Calculated results with some random noise added

Task: estimate the approximate HSE06 result for La on Hf's site next to a vacancy of O in HfSiO4 [I41/amd].
Answer: transition level ε(−1/−2) measured from the VBM 6.39 eV

Q: What does approximate HSE06 give for the Hf(Zr)–Si(Zr) complex in monoclinic zirconia?
A: The transition level ε(+1/0) measured from the VBM is 1.08 eV.

Task: estimate the approximate HSE06 result for the Cl(Se)–H(i) complex in 2H-tungsten diselenide.
Answer: pairing energy (Fermi energy at mid-gap, > 0 is attractive) 0.05 eV

Task: estimate the approximate HSE06 result for the Si(Ga)–H(i) complex in gallium arsenide.
Answer: transition level ε(+2/0) measured from the VBM -0.32 eV

Task: estimate the approximate HSE06 result for the B(Si)–V(N) complex in sinoite (disilicon dinitride oxide) (remark: B_Si–v_N can rearrange into a lower defect).
Answer: transition level ε(0/−2) measured from the VBM 5.18 eV

Task: estimate the approximate HSE06 result for the Al(Si)–C(Si) complex in 4H-silicon carbide [P63mc].
Answer: transition level ε(0/−1) measured from the VBM 0.39 eV

Task: estimate the approximate HSE06 result for the Al(Zr)–Al(Zr) complex in HZO [Pc] (an ordered alloy) (remark: the host may rearrange around Al_Zr–Al_Zr(0)).
Answer: transition level ε(0/−2) measured from the VBM 1.42 eV

Task: estimate the approximate HSE06 result for Li on Zn's site next to Sn on Zn's site in wurtzite ZnO [P63mc] (remark: a level of Li_Zn(0) may be missing; Li_Zn probably holds its hole too weakly here).
Answer: pairing energy (neutral pair from neutral constituents, > 0 is attractive) 2.87 eV

Q: What does approximate HSE06 give for the Ga(Ge)–V(O) complex in rutile germanium dioxide [P42/mnm]?
A: The transition level ε(+1/−1) measured from the VBM is 2.8 eV.

Q: What does approximate r2SCAN give for interstitial Zr (Zr(i)) diffusion in bulk 2H-molybdenum disulfide (doubly positive, unpaired electrons: 2) (remark: r2SCAN's barrier changed by -0.22 eV from the smaller supercell to the larger, so it may not be converged in the cell's size; The lowest form's or the saddle's largest moves, in the smaller cell and then in HSE06, add up to over 0.8 Å, so HSE06's value is less sure)?
A: The 2D migration barrier in the (0 0 1) plane is 1.61 eV.

Task: estimate the approximate HSE06 result for C on Ge's site next to Ga on Ge's site in diamond-cubic Ge [Fd-3m].
Answer: pairing energy (C(Ge)[0] + Ga(Ge)[−1] ⇌ (C(Ge)–Ga(Ge))[−1], > 0 is attractive) 0.3 eV

Task: estimate the approximate HSE06 result for the F(O)–Sn(Hf) complex in monoclinic hafnium oxide.
Answer: pairing energy (neutral pair from neutral constituents, > 0 is attractive) 1.1 eV